Surrogate-model predictions

{"compound": "4H-SiC", "space_group": "P63mc", "system": "P on Si's site next to interstitial Mn", "method": "ML-predicted hybrid DFT (HSE06)", "remark": "shallow levels aren't counted", "E_CBM - E(+2/+1) [eV]": 1.66}
{"compound": "theta-aluminum oxide", "space_group": "C2/m", "system": "substitutional strontium on the aluminum site next to substitutional zinc on the aluminum site", "method": "ML-hybrid DFT (HSE06)", "remark": "shallow levels aren't counted", "E(+2/+1) - E_VBM [eV]": 0.19}